# Surrogate-model predictions for real and hypothetical materials (not calculations)

Pn-3m SiC2N4(111) on Cmce LaOS(201) / ML-r2SCAN+rVV10 / minimum interfacial distance: 1.75 Å
Ti5Se4 (110) [I4/m] on a Co2FeAl (110) [Fm-3m] substrate / ML-r2SCAN+rVV10 / minimum interfacial distance: 2.34 Å